Estimates, from a fitted model

Table. ML-estimated dielectric constant.
Mn1 O9 Ru2 Sr3 is 26.5
SrSi0.1Ti1.9PbO6 is 440
Li1 O4 P1 Sr1 (P31c, #159) is 8.5
O9 Sr1 Ti3 Zr1 is 49.4
ZnTe<sub>0.92</sub>S<sub>0.08</sub> is 10.2
ScZnRhO<sub>3.4</sub>S<sub>0.6</sub> is 13.5
Ba0.37Ca0.63TiO3 is 547
Al3 Ca4 Nd1 O10 is 12.8